Estimates for ideal, clean interfaces

- Pt(100) (Fm3̄m)/TaN(101̄0) (P6̄2m) interface: ML-predicted r2SCAN+rVV10 work of separation 4.63 J/m²